Rough figures, taken from calculations and perturbed at random

approximate r2SCAN predicts that Ru interstitial with charge +1 in Al2O3 in R-3c (corundum, unpaired electrons: 1) has a migration barrier (within the (0 0 1) plane) of 3.15 eV.
approximate r2SCAN gives migration of interstitial Mn in SiC in P63mc (4H, charge +2, unpaired electrons: 5) a diffusion barrier (within the (0 0 1) plane) of 2.55 eV.
approximate HSE06 predicts that a nearest-neighbor pair of lutetium at a hafnium site and carbon replacing an oxygen atom in monoclinic HfO2 in P21/c has a binding energy (positive if they attract) (C_O(+3) + Lu_Hf(-1) → C_O–Lu_Hf(+2)) of 0.88 eV.